Estimates from a network trained on simulations for known or invented materials (not simulated directly)

Task: estimate the ML-r2SCAN result for ScNbNi$_2$ in P-1, triclinic.
Answer: plasma frequency 2.80 eV

Task: estimate the ML-r2SCAN result for CaMgAu$_2$Ga$_2$ in P-3m1, trigonal.
Answer: plasma frequency 6.10 eV

Q: What does ML-r2SCAN give for YZrPd$_6$ in P4/mmm, tetragonal?
A: The plasma frequency is 3.90 eV.

Q: What does ML-r2SCAN give for Ta$_2$Ru$_5$Se$_2$Sb in Pmm2, orthorhombic?
A: The plasma frequency is 2.83 eV.

Q: What does ML-r2SCAN give for Pd$_2$CuZn$_8$ in P-1, triclinic?
A: The plasma frequency is 7.17 eV.

Q: What does ML-r²SCAN, from the Fermi surface give for TaAl$_6$V$_4$Mo$_3$ in P-31m, trigonal?
A: The mean plasma frequency is 2.75 eV.

Task: estimate the ML-r²SCAN+rVV10 result for Ba2Sr6Y6ZnFe in P1.
Answer: plasma frequency 1.18 eV

Q: What does ML-r2SCAN give for Fe3GaGe in R-3m?
A: The plasma frequency is 2.83 eV.

Q: What does ML-r2SCAN give for FeCu in I4$_1$/amd, tetragonal?
A: The plasma frequency is 6.64 eV.

Task: estimate the ML-r2SCAN result for LaMg2Ag2Sb2 in R-3m.
Answer: plasma frequency 3.67 eV

Q: What does ML-r2SCAN give for PtCu4Ge in C2/m?
A: The plasma frequency is 6.27 eV.

Task: estimate the ML-r2SCAN result for V2Ir3Pt3 in Pm.
Answer: plasma frequency 3.59 eV

Q: What does ML-r2SCAN give for CoNi2Si6 in Immm?
A: The plasma frequency is 5.45 eV.

Task: estimate the ML-r2SCAN result for Sr8Zr18Tl3Zn5 in P4/mmm.
Answer: plasma frequency 1.96 eV

Q: What does ML-r2SCAN give for NbNiAu in C2/m?
A: The plasma frequency is 4.40 eV.

Task: estimate the ML-r2SCAN result for Yb3GaIr8 in R3m.
Answer: plasma frequency 2.37 eV

Task: estimate the ML-r2SCAN result for Zn$_4$Ga$_2$Cu$_2$Si$_2$Ag$_7$ in Cm, monoclinic.
Answer: plasma frequency 5.61 eV

Task: estimate the ML-r2SCAN result for Sr$_5$Ga$_5$Ge in P3m1, trigonal.
Answer: plasma frequency 2.19 eV

Task: estimate the ML-r2SCAN result for Y$_4$Sc$_5$AsS$_{10}$ in C2/m, monoclinic.
Answer: plasma frequency 4.06 eV

Task: estimate the ML-r2SCAN result for Pt$_2$GeSi in P2$_1$/c, monoclinic.
Answer: plasma frequency 4.24 eV

Q: What does ML-r2SCAN give for Ba$_2$SrIn$_9$Rh$_9$ in P4/nmm, tetragonal?
A: The plasma frequency is 2.99 eV.

Task: estimate the ML-r2SCAN result for Zr$_{10}$TiNb$_4$Al$_7$ in I4/mmm, tetragonal.
Answer: plasma frequency 2.46 eV

Task: estimate the ML-r2SCAN result for La$_2$CoPdGe$_4$ in Amm2, orthorhombic.
Answer: plasma frequency 3.07 eV

Q: What does ML-r2SCAN give for Ga$_4$Ru$_2$In$_5$ in P2/m, monoclinic?
A: The plasma frequency is 3.88 eV.